Estimates, from a fitted model

Columns: ML-estimated static dielectric constant; ML-estimated hardness [GPa]; ML-estimated band gap [eV]; ML-estimated Debye temperature [K]
Ba2InNbMo0.0188Sb0.0012O6.06: 30.9, 9.3, 3.54, 455
Al0.93B0.07N: 9.6, 18.6, 5.90, 949
V2Be2O7: 8.4, 6.0, 2.78, 496
monoclinic SrCa5O6 [C2/m, No. 12]: 13.0, 6.1, 6.31, 576
CuZn3Ca6Se8O26: 8.3, 3.78, 3.20, 351
Ba2Tl2NiGe2O10: 12.5, 4.72, 2.13, 310
KBaF3: 8.4, 0.71, 10.03, 281
MgSrO2: 12.0, 7.0, 5.78, 536
In3PrO6: 15.3, 8.3, 3.11, 405
CaInCl5: 6.2, 0.70, 5.17, 181
WBiAgCrO8: 29.2, 3.81, 2.17, 287
PbZr3O8: 25.3, 7.9, 3.45, 409
As0.3P0.7: 14.5, 4.07, 0.18, 272
Ca0.8Sr0.2V3O7: 7.0, 6.1, 2.02, 432
ordered Ba0.2Ca1.8Sn: 24.9, 1.94, 0.80, 250
Ag9Sb3Ir2S15: 13.5, 1.44, 1.14, 181
LiBi2FeO5: 30.6, 3.83, 2.07, 295
Nd6Si3TeC3O23: 11.9, 5.7, 4.86, 407
ScLi5O4: 11.0, 4.64, 6.36, 779
Fe0.8864Co0.0566O: 21.0, 5.7, 1.31, 461
AlBaLaO4: 18.9, 6.8, 5.92, 408
EuKF3: 7.2, 2.08, 3.02, 284
Bi2Nb2BaO9: 180, 4.32, 3.39, 349
SrAs2: 18.3, 2.99, 0.90, 243
Ca6NbBiPtO12: 20.6, 6.1, 2.28, 416
NaSr2Nb2N5: 32.4, 8.5, 2.02, 398
monoclinic Ga2AsO7H3 [C2/m, No. 12]: 8.0, 5.2, 5.02, 465
Mo2Na2O7: 8.6, 2.64, 3.50, 336
Ir2CuBaO6: 15.4, 9.3, 0.38, 341
DySbO4: 13.5, 7.0, 4.24, 422
Ba0.5SnPb0.5S3: 25.5, 1.87, 1.62, 231
Sr1.4Ba0.6MgGe2O7: 9.2, 5.8, 5.03, 405